Estimated by a model fitted to DFT

Q: What does ML-estimated HSE06 give for a carbon–scandium defect pair (C<sub>i</sub>–Sc<sub>W</sub>) in 2H-WSe<sub>2</sub> [#194]?
A: The binding energy (positive if they attract) (Sc_W(-1) + C_i(+2) → Sc_W–C_i(+1)) is 1.67 eV.

Task: estimate the surrogate HSE06 result for a nitrogen–tantalum defect pair (N<sub>i</sub>–Ta<sub>Hf</sub>) in ordered Hf<sub>0.5</sub>Zr<sub>0.5</sub>O<sub>2</sub> [#7] (an ordered alloy).
Answer: binding energy (positive if they attract) (Ta_Hf(+1) + N_i(+2) → Ta_Hf–N_i(+3)) -0.21 eV

Q: What does ML-HSE06 give for a niobium–sodium defect pair (Nb<sub>Hf</sub>–Na<sub>Hf</sub>) in ferroelectric orthorhombic HfO<sub>2</sub>?
A: The binding energy (positive if they attract) (between neutral defects) is 3.35 eV.

Task: estimate the ML-HSE06 result for a sulfur–bromine defect pair (S<sub>O</sub>–Br<sub>O</sub>) in bixbyite In<sub>2</sub>O<sub>3</sub> [#206].
Answer: binding energy (positive if they attract) (Fermi level at the conduction band's bottom) 0.21 eV

Q: What does estimated HSE06 give for Ga on Al's site next to La on Al's site in α-Al2O3 [R-3c]?
A: The binding energy (positive if they attract) (Ga_Al(0) + La_Al(+1) → Ga_Al–La_Al(+1)) is 0.19 eV.

Task: estimate the surrogate HSE06 result for a nitrogen–tantalum defect pair (N<sub>i</sub>–Ta<sub>Y</sub>) in C-type Y<sub>2</sub>O<sub>3</sub>.
Answer: binding energy (positive if they attract) (Ta_Y(0) + N_i(-3) → Ta_Y–N_i(-3)) 0.97 eV

Task: estimate the estimated HSE06 result for Sc on Zr's site next to a vacancy of Zr in monoclinic ZrO2 [P21/c].
Answer: binding energy (positive if they attract) (Fermi level at mid-gap) -0.57 eV

Task: estimate the ML-estimated HSE06 result for a potassium–calcium defect pair (K<sub>i</sub>–Ca<sub>Al</sub>) in wurtzite AlN [#186].
Answer: binding energy (positive if they attract) (Ca_Al(+1) + K_i(+1) → Ca_Al–K_i(+2)) 0.06 eV

Task: estimate the ML-HSE06 result for a lutetium–silver defect pair (Lu<sub>Mg</sub>–Ag<sub>Mg</sub>) in periclase (MgO).
Answer: binding energy (positive if they attract) (Fermi level at the conduction band's bottom) 0.45 eV

Task: estimate the surrogate HSE06 result for Cd on Sn's site next to Ta on Sn's site in rutile SnO2 [P42/mnm].
Answer: binding energy (positive if they attract) (Cd_Sn(0) + Ta_Sn(+1) → Cd_Sn–Ta_Sn(+1)) 0.5 eV

Task: estimate the surrogate HSE06 result for a scandium–nitrogen defect pair (Sc<sub>Ga</sub>–N<sub>As</sub>) in CuAu-I ordered In<sub>0.5</sub>Ga<sub>0.5</sub>As [#115] (an ordered alloy).
Answer: binding energy (positive if they attract) (N_As(0) + Sc_Ga(0) → N_As–Sc_Ga(0)) 0.52 eV

Q: What does ML-estimated HSE06 give for a scandium–sodium defect pair (Sc<sub>Ca</sub>–Na<sub>Ca</sub>) in fluorite CaF<sub>2</sub>?
A: The binding energy (positive if they attract) (between neutral defects) is 7.47 eV.

Task: estimate the ML-estimated HSE06 result for a phosphorus–indium defect pair (P<sub>Ge</sub>–In<sub>Ge</sub>) in alpha-quartz GeO<sub>2</sub> [#152].
Answer: binding energy (positive if they attract) (In_Ge(0) + P_Ge(+1) → In_Ge–P_Ge(+1)) 0.63 eV

Q: What does estimated HSE06 give for Mo on Ga's site next to a vacancy of O in β-Ga2O3 [C2/m]?
A: The binding energy (positive if they attract) (Mo_Ga(+1) + v_O(+2) → Mo_Ga–v_O(+3)) is -0.64 eV.

Task: estimate the estimated HSE06 result for a vacancy–indium defect pair (Va<sub>N</sub>–In<sub>Ga</sub>) in hexagonal GaN.
Answer: binding energy (positive if they attract) (Fermi level at the valence band's top) 0.08 eV

Q: What does ML-predicted HSE06 give for a nickel–carbon defect pair (Ni<sub>In</sub>–C<sub>P</sub>) in cubic InP [#216]?
A: The binding energy (positive if they attract) (C_P(-1) + Ni_In(0) → C_P–Ni_In(-1)) is 0.1 eV.